Estimates, from a fitted model

For each compound: ML-estimated band gap [eV]; ML-estimated volume per atom [Å³]
CuHg₂CO₅: 2.4 12.91
Ga2HgTe4: 1.3 31.0
Al₀.₉In₀.₁N: 5.0 10.90
Cs₀.₇₅Rb₀.₂₅Br: 6.9 39.7
CsRb₂ErCl₆: 6.8 34.9
BaMgSeO: 3.6 22.2
TmTi2TaO8: 3.7 11.38
RbTb₀.₂Gd₀.₈ZnSe₃: 2.7 28.6
K₄Cd(SiSe₃)₂: 2.7 29.7
Sr0.8Pb1.2ZnO2Cu2Se2: 1.4 17.51
Ca₂Mg₀.₉₉Zn₀.₀₁P₂: 2.1 23.6
KTa₂PSe₁₀: 1.5 26.8
C₀.₉B₀.₁S₂: 3.3 24.3
CsLi₅S₃: 4.1 19.62
Sr₂Ta₂Se₃S₁₅: 1.7 24.0
K₄Ti₂.₁In₀.₉Te₉: 0.8 35.0
Al₂W₃Se₉: 1.0 22.0
Cd₃(OI)₂: 2.7 23.3
AlTe₂Tl: 1.3 30.8
Na₀.₃₁K₀.₆₉MnF₄: 3.3 14.06
Nd₂P₂IO₉: 4.9 14.55
KFe(SeO₃)₂: 2.6 15.08
Sn₂SbI₃O₂: 1.7 29.5
Zr0.5Ti0.5SnSe3: 0.74 24.9